Values estimated by a neural network for materials that may not exist (not calculations)

We ran ML-r2SCAN on a (110)-oriented tetragonal ZrTi2ZnN surface (P4/mmm, #123) and found that its E_vac − EF is 3.3 eV.
When a (100)-oriented tetragonal ordered InAs0.8P0.2 surface (I4/m, #87) is calculated with ML-r2SCAN, the E_vac − EF is 4.7 eV.